- La5YCrGe6 (10-11) (space group P63/mcm, #193): ML-r²SCAN work function 3.07 eV
- In7AsP6 (space group R3, #146), interstitial F atom: an ML model of the study of a defect (r2SCAN+rVV10, against HSE06's band edges) (remark: further charges may be stable) defect's formation energy in mid-gap, under the growth that favours it 0.89 eV
- Cr(110) on Ti5Si3(10−10) (Mn5Si3 structure): ML-r2SCAN+rVV10 (remark: this method failed a lab check) work of separation 4.10 J/m²
- Mo3SeS7 (space group P3m1, #156): ML-r2SCAN+rVV10 mean electron mass 0.84 m_e
- Ta3Cr8Ge (space group R3m), (0001) surface: ML-RPBE adsorption energy of H by RPBE -0.84 eV
- PdIr3Pb4 (30-1) (space group P21/m, #11): ML-RPBE adsorption energy of S by RPBE -1.03 eV
- BaLuAs2Se6 (space group P21/c, #14): ML-r2SCAN+rVV10 energy of formation -1.08 eV/atom
- Ge2Pr2O7/Si: ML-r2SCAN with hybrid band edges (remark: a learned potential made the glass; this method failed a lab check; 4f levels left out) electron barrier 1.37 eV
- Ti4MoNi3 (space group Pmm2, #25): ML-r²SCAN bulk modulus 168 GPa
- RaTaO3 (space group Pnma, #62), neutral vacancy on the O sublattice, O-rich: ML-r²SCAN defect formation energy 6.60 eV
- body-centered cubic tungsten, Zn in dilute solid solution: ML-r²SCAN heat of solution from its element 1.23 eV
- CaHfO2 (10-11) (space group P63/mmc, #194): ML-r²SCAN surface energy 1.42 J/m2
- LaSc3Ga6PdPt (space group P23, #195): ML-r²SCAN estimated band gap 0.00 eV
- Ni2Zn3B (space group Fd-3m, #227), neutral vacancy on the Zn sublattice, Zn-rich: ML-r²SCAN defect formation energy 1.13 eV
- film of C15 MgCu2(111) on rhombohedral Sb2Te3(0001): ML-r2SCAN+rVV10 with HSE06 band edges (remark: this method failed a lab check) electron barrier -0.25 eV
- La2MnZrAs4 (space group P2/m, #10): ML-r²SCAN plasma frequency 2.09 eV
- Y4ScGa3S12 (space group R3m, #160): ML-r²SCAN energy of formation -1.75 eV/atom
- BaCr2SnS5 (space group P21/c), (001) surface: ML-r²SCAN ionization energy 4.44 eV
- amorphous Si70Sc30 oxide: an ML model of a learned potential density 2.56 g/cm³
- Be3Ti on amorphous HfSiO4 with 2 O/nm² between them: ML-r²SCAN (remark: a learned potential made the glass) unrelaxed work of separation 2.43 J/m²
- Hf3SnC (space group Cmcm), (130) surface: ML-r²SCAN work function 4.05 eV
- Bi(0001) on delafossite-structured CuAlO2(01−12): ML-r2SCAN+rVV10 (remark: this method failed a lab check) work of separation 0.45 J/m²
- stack of two AgBiN2S6 monolayers: ML-r2SCAN+rVV10 (remark: this method failed a lab check) work of separation 0.266 J/m²
- CdGa30P30S (space group R3, #146): ML-r²SCAN mean electron mass 0.36 m_e